# Values estimated by a neural network for possibly hypothetical materials (not first-principles results)

| Formula | Symmetry | Case | Theory | Remark | Result |
|---|---|---|---|---|---|
| BaMg2Zr2O7 (102) | I4/mmm | - | ML-r2SCAN meta-GGA | - | surface energy 1.31 J/m² |
| Sr2GdGe2 | P4/mbm | - | ML-r2SCAN meta-GGA | - | shear modulus 32.2 GPa |
| CaSc2Sb2N | P6_3/mmc | - | ML-r2SCAN meta-GGA | - | shear modulus 33.4 GPa |
| Ba2MgWO6 | C2/m | magnesium monovacancy (V_Mg), in the growth regime where the defect forms most readily | ML-r2SCAN with HSE06 band edges | further charges may be stable | formation energy with Fermi level in mid gap 1.23 eV |
| CaCuTe2O7 (010) | Ama2 | from the bulk band edges | ML-HSE06 hybrid DFT | - | ionization potential 7.20 eV |
| Pd3ZrO8 (0001) | R-3m | - | ML-r2SCAN meta-GGA | - | ionization potential 7.23 eV |
| β-Ga2O3(100)–Pt3Si interface | - | - | ML-r2SCAN with HSE06 band edges | this method failed a lab check | electron barrier 0.76 eV |
| amorphous Zr64As26Na10 oxide | - | - | ML-r2SCAN+rVV10 | a learned potential made the glass | Young's modulus 101 GPa |
| CaCo2(PO4)2 | P21/c | - | ML-r2SCAN+U and HSE06 | - | electronic permittivity 2.70 |
| ordered Sr0.25Ca0.75Br2 | R-3m | - | ML-r2SCAN+rVV10 | - | energy of formation -2.33 eV per atom |
| SrNbO3 | Pm-3m | oxygen vacancy hopping, path: the easiest | ML-r2SCAN on a learned potential's paths | - | migration barrier 1.74 eV |
| GaP/In0.125Ga0.875As0.5625P0.4375 on Ge(110) | - | - | ML-HSE06+SOC | this method failed a lab check | hole barrier from the first layer into the second -0.18 eV |
| ClCo2B4 (112) | Immm | - | ML-RPBE | - | adsorption energy of CO by RPBE -1.06 eV |
| B2O3 | P-3m1 | - | ML-r2SCAN+rVV10 | - | estimated band gap 6.83 eV |
| La3SnSb | Cmmm | - | ML-r2SCAN+rVV10 | - | plasma frequency 1.87 eV |
| Hf12Pa3MnC16 | Im-3m | - | ML-r2SCAN meta-GGA | - | shear modulus 171 GPa |